Compound & Symmetry & Case & Method & Remark & Result \\
\hline
K2Ca3Pt9P7 & P-6 & - & ML-r2SCAN+rVV10 & - & shear modulus μ 38.3 GPa \\
SrPdGe2 & #63 & - & ML-DFT-r2SCAN & - & shear modulus μ 30.2 GPa \\
Cd8H12Br5 & #2 & - & ML-r2SCAN+rVV10 & - & electron band mass 0.50 m0 \\
lead chlorofluoride (001)/Ca3BiN(110) & - & - & ML-r2SCAN+rVV10 with HSE06 band edges & - & valence-band offset (PbClF minus Ca3BiN) -4.56 eV \\
Li2HgSnTe2S2 & Fmm2 & at 300 K & ML-DFT-r2SCAN & - & monoisotopic lattice thermal conductivity 1.27 W/(m K) \\
Fe70B23Nb7 amorphous alloy & - & - & ML-DFT-r2SCAN & a learned potential made the glass & mass density 7.42 g/cm3 \\
AgZnVO4 & #62 & Li_i defect & ML-r2SCAN with HSE06 band edges & further charges may be stable & trap level Et − Ev (0/+) 2.87 eV \\
Lu2Mo3O10(SeO3)2·H2O & #11 & - & ML-DFT-r2SCAN & - & predicted bandgap energy 3.06 eV \\
amorphous zirconia/crystalline W3Au interface & - & - & ML-DFT-r2SCAN & a learned potential made the glass & ideal work of separation with unrelaxed surfaces 2.86 J/m^2 \\
Im-3m W(110) on R-3c In5Cl9(10-11) & - & - & ML-r2SCAN+rVV10 with HSE06 band edges & this method failed a lab check & φBn 1.08 eV \\
amorphous alumina/Sr3Cr interface & - & - & ML-DFT-r2SCAN & a learned potential made the glass & ideal work of separation with unrelaxed surfaces 2.64 J/m^2 \\
SrLa3Sb4 & #65 & - & ML-r2SCAN+rVV10 & - & predicted bandgap energy 0.00 eV \\
Li6WNiAs4 & #23 & - & ML-HSE06 with spin-orbit coupling & - & predicted bandgap energy 0.58 eV \\
zinc(0001) in contact with zinc gallate (001) & - & - & ML-r2SCAN+rVV10 with HSE06 band edges & - & φBn 0.79 eV \\
Nb2Zn2CuSi4Ni5 & #109 & - & ML-DFT-r2SCAN & - & ΔHf -0.45 eV atom⁻¹ \\
Cd in Pt at 750 K & - & - & ML-DFT-r2SCAN & - & free energy of solute segregation to grain boundaries -0.19 eV \\
Ba3Fe2O5Te & #123 & - & ML-r2SCAN0 & without LO-TO splitting & maximum zone-center phonon frequency (no LO-TO splitting) 683 cm⁻¹ \\
Ti6Tl4In2SnO17 & #82 & - & ML-r2SCAN+U & - & ΔHf -2.41 eV atom⁻¹ \\
Ti4Co2Sc & #59 & - & ML-DFT-r2SCAN & without LO-TO splitting & maximum zone-center phonon frequency (no LO-TO splitting) 296 cm⁻¹ \\
Zn3AsI3 & #36 & - & ML-r2SCAN+rVV10 & - & shear modulus μ 14.8 GPa \\
Y2GeZn3(001) surface & #38 & - & ML-DFT-r2SCAN & - & γ_surf 1.23 J/m^2 \\
CaF2 & #224 & - & ML-DFT-r2SCAN & - & optical dielectric constant 2.24 \\
amorphous germanium dioxide/gallium arsenide heterojunction & - & - & ML-r2SCAN with hybrid band edges & a learned potential made the glass; this method failed a lab check & CBO (barrier for electrons) 0.90 eV \\
SrTiO3 & #148 & - & ML-r2SCAN+rVV10 & - & mean κ_lat at room temperature with no phonon–isotope scattering (r2SCAN phonon BTE) 4.7 W/(m K) \\